Estimated by a model fitted to DFT

estimated HSE06 gives the P-on-Si substitution adjacent to an interstitial Cu atom in alpha-quartz SiO2 (space group P3221) a binding energy (positive if they attract) (Fermi level at mid-gap) of -1.2 eV.

ML-estimated HSE06 predicts that N on O's site next to interstitial Be in rock-salt MgO has a binding energy associated with N_O(-1) + Be_i(+2) → N_O–Be_i(+1) of 2.28 eV.

surrogate HSE06 gives the Ti_O-Zn_Ti pair in anatase TiO2 (space group I41/amd) a binding energy (positive if they attract) (Ti_O(+2) + Zn_Ti(-2) → Ti_O–Zn_Ti(0)) of 1.58 eV.

estimated HSE06 predicts that Ta on Hf's site next to interstitial C in polar orthorhombic HfO2 has a reaction energy gain for Ta_Hf(-1) + C_i(-2) → Ta_Hf–C_i(-3) of 0.82 eV.

ML-HSE06 predicts that Zr on the Ga sublattice in the first coordination shell of the V_Ga defect in zinc-blende GaAs (space group F-43m) has a binding energy, neutral complex from neutral partners of 1.62 eV.

estimated HSE06 gives a complex of La substituting for Mo and a F_i interstitial in molybdenite (MoS2) (space group P63/mmc) a binding energy of the -1 complex of 0.72 eV.

ML-predicted HSE06 gives a complex of calcium replacing a lanthanum atom and an extra, interstitial cobalt atom in rhombohedral LaAlO3 (space group R-3c) a binding energy (positive if they attract) (Ca_La(-1) + Co_i(+1) → Ca_La–Co_i(0)) of 0.45 eV.

estimated HSE06 predicts that In on Si's site next to Ru on C's site in 4H-SiC (space group P63mc) has a binding energy (positive if they attract) (In_Si(-1) + Ru_C(+4) → In_Si–Ru_C(+3)) of 2.39 eV.